Estimates for ideal, clean interfaces

crystal & theory & remark & W_sep [J m-2] \\
\hline
film of LiGa(111) [Fd-3m] on ZnTiO3(0001) [R-3] & ML-estimated r2SCAN+rVV10 & this method failed a lab check: work of separation & 1.74 \\
film of Pt6Si5(001) [P21/m] on TiSe2(0001) [P-3m1] & ML-estimated r2SCAN+rVV10 & - & 1.4 \\
film of Yb(100) [Fm-3m] on MgAg(110) [Pm-3m] & ML-estimated r2SCAN+rVV10 & - & 1.73 \\
Pm-3m BaNbO3(100) on P6/mmm VB2(10-12) & ML-estimated r2SCAN+rVV10 & - & 3.52 \\
film of Sm(0001) [P63/mmc] on Cr5B3(101) [I4/mcm] & ML-estimated r2SCAN+rVV10 & - & 3.92 \\
film of V(100) [Im-3m] on Bi4Ge3O12(100) [I-43d] & ML-estimated r2SCAN+rVV10 & this method failed a lab check: work of separation & 3.07 \\
F-43m ZnS(110) on Pnma Sr2Si(010) & ML-estimated r2SCAN+rVV10 & - & 1.23 \\
film of CoAl(110) [Pm-3m] on Th2N2Te(101) [I4/mmm] & ML-estimated r2SCAN+rVV10 & this method failed a lab check: work of separation & 1.26 \\